Rough figures, taken from calculations and perturbed at random

[approximate HSE06] HfZrO4 (Pc), Al_Zr substitution paired with C at an O site, an ordered alloy: complex binding energy with E_F at the conduction band's bottom = -0.69 eV
[approximate HSE06] zinc-blende ZnSe (F-43m), complex of the Al_Zn substitutional defect and the V_Se defect at nearest-neighbour separation: transition level above valence band (+3/+1) = 0.88 eV
[approximate HSE06] polar orthorhombic HfO2, La_Hf-Ta_Hf complex: (0/-1) level measured from the valence band maximum = 4.37 eV
[approximate HSE06] hexagonal GaN, single Li interstitial next to Li substituting for Ga: pair binding energy (Li_Ga(-1) + Li_i(+1) → Li_Ga–Li_i(0)) = 1.4 eV
[approximate HSE06] wurtzite AlN, lithium at an aluminum site next to oxygen on the nitrogen site: binding energy (Fermi level at the conduction band's bottom) = 1.33 eV
[approximate HSE06] anatase TiO2, 1NN complex of Y on the Ti sublattice with a single Nb atom replacing Ti: +1/0 charge-state transition energy above the VBM = 0.53 eV
[approximate HSE06] silicon, B_Si substitutional defect adjacent to Li at an interstitial site: binding energy evaluated at the valence band's top = 0.43 eV
[approximate HSE06] alpha-quartz SiO2, substitutional magnesium on the silicon sublattice next to a F_i interstitial (remark: Mg_Si–F_i(+2) can rearrange into a lower defect; the host may rearrange around Mg_Si–F_i(+2); Mg_Si–F_i(+1) can rearrange into a lower defect; the host may rearrange around Mg_Si–F_i(+1); Mg_Si–F_i can rearrange into a lower defect): location of ε(+2/+1) above the valence band edge = 0.37 eV
[approximate HSE06] bixbyite Y2O3, F-on-O substitution adjacent to F occupying one O site: binding energy of the complex formed via F_O(-1) + F_O(-1) → F_O–F_O(-2) = -0.08 eV
[approximate HSE06] monoclinic ZrO2, Si occupying one Zr site paired with substitutional Ge on the Zr site at nearest-neighbour distance: binding energy of the complex formed via Ge_Zr(-2) + Si_Zr(0) → Ge_Zr–Si_Zr(-2) = 0.49 eV
[approximate HSE06] 3C-SiC (F-43m), N occupying one C site adjacent to the N_C substitutional defect: binding energy with the Fermi level at the conduction band's bottom = -0.97 eV
[approximate HSE06] beta-Ga2O3 (C2/m), titanium atom occupying a gallium site beside beryllium at a gallium site: binding energy of the +1 complex = -0.01 eV
[approximate HSE06] cubic BAs, nearest-neighbor pair of a vacant B site and substitutional Si on the B sublattice: -1/-2 thermodynamic level (from VBM) = 1.09 eV
[approximate HSE06] c-In2O3, nearest-neighbour configuration of the Ge-on-In substitution and the Mo-on-In substitution: energy of the +4/+3 transition above the valence band top = 2.08 eV
[approximate HSE06] wurtzite ZnO (P63mc), V_Zn defect directly beside substitutional Ga on the Zn site: transition level below conduction band (0/-1) = 2.49 eV
[approximate HSE06] diamond, Be on C's site next to Mg on C's site: binding energy (positive if they attract) (Be_C(-1) + Mg_C(0) → Be_C–Mg_C(-1)) = 5.58 eV
[approximate HSE06] cubic Sc2O3 (Ia-3), Mg on the Sc site paired with Si substituting for Sc: binding energy (positive if they attract) (Fermi level at mid-gap) = 0.47 eV
[approximate HSE06] theta-Al2O3, Mg substituting for Al paired with Mg on the Al site: complex binding energy with E_F at the conduction band's bottom = -0.19 eV
[approximate HSE06] orthorhombic Si2N2O, vacant N site in the first coordination shell of the Si monovacancy (remark: v_N–v_Si(-1) can rearrange into a lower defect; v_N–v_Si can rearrange into a lower defect): E(0/-1) − E_VBM = 2.2 eV
[approximate HSE06] rutile SnO2 (P42/mnm), Sn vacancy adjacent to a single F atom replacing O (remark: the host may rearrange around F_O–v_Sn(+1); F_O–v_Sn can rearrange into a lower defect; v_Sn(0) can rearrange into a lower defect; the host may rearrange around v_Sn(0); v_Sn can rearrange into a lower defect): binding energy (positive if they attract) (Fermi level at mid-gap) = 1.86 eV
[approximate HSE06] zinc-blende GaAs, complex of a N_As substitution and Sn on the Ga site: Fermi-level-dependent binding energy at the conduction band's bottom = -0.06 eV
[approximate HSE06] SiGe, ordered as zinc blende (the real alloy is random), V_Ge vacancy (remark: v_Ge(+1) can rearrange into a lower defect; v_Ge(0) can rearrange into a lower defect; at or just beyond a band edge in HSE06): +1/0 ionization level above the VBM = 0.03 eV
[approximate HSE06] β-Si3N4, Al on Si's site next to Hf on Si's site: binding energy (positive if they attract) (Al_Si(-1) + Hf_Si(0) → Al_Si–Hf_Si(-1)) = -0.24 eV
[approximate HSE06] Cu2O (Pn-3m), V_Cu-V_O pair: 0/-1 level, VBM-referenced = 0.36 eV